Machine-learning estimates, not calculations

* α-Al2O3 (R-3c), substitutional F on the O site and As at a site normally held by Al on neighbouring sites: estimated HSE06 (remark: shallow levels aren't counted) transition level above valence band (-3/-4) 7.84 eV
* β-Ga2O3, B on Ga's site next to interstitial Li: surrogate HSE06 binding energy (positive if they attract) (between neutral defects) 0.5 eV
* SiGe, ordered as zinc blende (the real alloy is random), complex of a vacancy on the Ge site and an extra, interstitial Si atom: estimated HSE06 (remark: shallow levels aren't counted) thermodynamic charge transition level (0/-1) from the valence band 0.92 eV
* zinc-blende ZnS, H_i-Mn_i complex: estimated HSE06 (remark: shallow levels aren't counted) (+2/+1) level measured from the valence band maximum 1.44 eV
* GaAs, F_As with a neighbouring V_As carrying total charge -1, zinc-blende: ML-r2SCAN diffusion barrier 2.67 eV
* HfO2, Se on the O site paired with a O vacancy with charge 0, monoclinic: estimated r2SCAN diffusion barrier 3.18 eV
* InP (F-43m), mobile interstitial Mo in the +4 charge state, zinc-blende: ML-HSE06 kinetic barrier to long-range diffusion 1.98 eV
* ZnTe, S interstitial carrying total charge +1, zinc-blende: ML-predicted r2SCAN long-range migration barrier 0.59 eV
* HfZrO4 (Pc), first-neighbour pair formed by one Li atom in place of a host Zr atom and substitutional Al on the Zr site, an ordered alloy: ML-estimated HSE06 complex binding energy for total charge -2 0.85 eV
* zinc-blende CdTe, nearest-neighbor pair of an extra, interstitial N atom and K on the Cd site: estimated HSE06 binding energy (positive if they attract) (K_Cd(-1) + N_i(0) → K_Cd–N_i(-1)) 0.26 eV
* zinc-blende SiC, C on Si's site next to Cl on Si's site: ML-predicted HSE06 defect-pair binding energy for C_Si(0) + Cl_Si(0) → C_Si–Cl_Si(0) 0.88 eV
* rutile GeO2, Ge-site Cd with an adjacent Ge vacancy in charge state -6: ML-estimated r2SCAN migration barrier 2.4 eV